# Values estimated by a neural network for materials that may not exist (not simulated directly)

ZnRuN2(101) (I-42d, tetragonal) by ML-r²SCAN => electron work function 4.94 eV
Al4AsP3 (P-3), (0001) surface by ML-r2SCAN+rVV10 => VBM depth below vacuum 5.64 eV
film of BaSi6 on Si(111), with Pt segregated at the interface by ML-r²SCAN => specific interfacial energy -0.60 J/m2
SnSe monolayer in contact with Sn(101) by ML-r2SCAN+rVV10 => rigid work of separation 0.54 J/m2
Hf2B (Pcca), (012) surface by ML-r²SCAN => electron work function 3.76 eV
Rh3Se8 on c-BN(110) by ML-r2SCAN with HSE06 band edges (remark: this method failed a lab check) => Schottky barrier to the conduction band 3.09 eV
Hf2Ni2Rh4Pd (I4/mmm, tetragonal) by ML-r2SCAN, quasi-harmonic to first order => mean linear thermal expansion coefficient at room temperature from r2SCAN 9.2 10⁻⁶/K
film of TaCo2Ga on Si(111), with W segregated at the interface by ML-r2SCAN with HSE06 band edges (remark: this method failed a lab check) => Schottky barrier to the conduction band 0.48 eV
C2H6BaN4O5 (P21/c) by ML-r2SCAN+rVV10 => incompressibility 32.6 GPa
Pr4Te3Se (R-3m, rhombohedral) by ML-r²SCAN => rigidity modulus 26.2 GPa
MnZr2N3 (P-3m1) by ML-r²SCAN => rigidity modulus 114 GPa
SiSeO (P21/c), N on O's site by ML-r2SCAN+rVV10 with HSE06 band edges (remark: further charges may be stable) => charge-state transition level (0/−) referenced to the VBM 1.46 eV
Ti8MoAs2 (Immm, orthorhombic) by ML-r²SCAN => formation energy from the elements -0.43 eV per atom
amorphous Sb17As54Ag20Se9 by ML-r2SCAN+rVV10 (remark: a learned potential made the glass) => mass per unit volume 6.20 g cm⁻³
Li4P2Se6 (C2, monoclinic), Cl substitutional on Se, in the growth that favours it most by ML-r2SCAN with HSE06 band edges (remark: further charges may be stable) => defect formation energy with EF halfway between the VBM and CBM 1.31 eV
barium in hexagonal close-packed cobalt at 800 K by ML-r²SCAN => grain boundary segregation free energy -2.04 eV
CsRb2NpO5 (Immm, orthorhombic) by ML-r²SCAN => estimated electronic band gap 1.29 eV
Rb4Mg3SnCl12 (Im-3m, cubic) by ML-HSE => estimated electronic band gap 4.47 eV
crystalline Cd electrode on amorphous HfO2 by ML-r²SCAN (remark: a learned potential made the glass; this method failed a lab check) => effective gate work function φm,eff 3.98 eV
CaCr6Te13O36 (P3, trigonal) by ML-r²SCAN => incompressibility 50.9 GPa
Nb4InCuC2 (P-6m2, hexagonal) by ML-r²SCAN => formation energy from the elements -0.39 eV per atom
AlFeCl2F4 (R-3), (01-12) surface, from the bulk band edges by ML-r2SCAN+U => VBM depth below vacuum 8.86 eV
Sr4Ag2Bi10RhAu3 (P6/mmm, hexagonal) by ML-r2SCAN+rVV10 => incompressibility 56 GPa
Co3RhBa2 (R3m, rhombohedral) by ML-r²SCAN => incompressibility 50.0 GPa